- K₃InGa₃AgBr₄F₁₂ [P1̄]: ML-DFT-HSE06 birefringence 0.07
- K₃ReH₈ [P6₃/mmc]: ML-DFT-r2SCAN distance to the next valence band 0.00 eV